formula; functional; remark; formation energy [eV/atom]
glassy 92.8SiO2–3.1K2O–4.1TiO2 (mol%); ML-r2SCAN+rVV10; a learned potential made the glass; -2.98
a-Zr0.85Y0.15O0.77N0.77; ML-r2SCAN+rVV10; a learned potential made the glass; -2.65
glassy 73Bi2O3–19Al2O3–8Sc2O3 (mol%); ML-r2SCAN+rVV10; a learned potential made the glass; -1.84
a-(Al2O3)0.9(Li2O)0.1; ML-r2SCAN+rVV10; a learned potential made the glass; -3.17
a-(SnO2)0.788(Al2O3)0.212; ML-r2SCAN+rVV10; a learned potential made the glass; -2.18
a-Ge23Se71S6 (at.%); ML-r2SCAN+rVV10; a learned potential made the glass; -0.12
a-(Ta2O5)0.608(SiO2)0.333(Al2O3)0.058; ML-r2SCAN+rVV10; a learned potential made the glass; -3.01
amorphous In60Si22W13Mg5 oxide; ML-r2SCAN+rVV10; a learned potential made the glass; -2.19
a-Ni73H27 (at.%, ρ = 2.425 g/cm³); ML-r2SCAN+rVV10; a learned potential made the glass; 0.24
a-Si0.86Bi0.14O1.404N0.351; ML-r2SCAN+rVV10; a learned potential made the glass; -2.37
amorphous Zr54Si24B22 oxide; ML-r2SCAN+rVV10; a learned potential made the glass; -3.23
a-Si0.56Mg0.44O0.764N0.531; ML-r2SCAN+rVV10; a learned potential made the glass; -2.19
amorphous Fe65Sc10Ga5B20 alloy (at.%); ML-r2SCAN; a learned potential made the glass; -0.04
a-Zr66Ge12Si15Se7 (at.%); ML-r2SCAN+rVV10; a learned potential made the glass; -0.67
a-(In2O3)0.923(HfO2)0.077; ML-r2SCAN+rVV10; a learned potential made the glass; -1.87
a-C95H5 (ρ = 2.563 g/cm³); ML-r2SCAN+rVV10; a learned potential made the glass; 0.57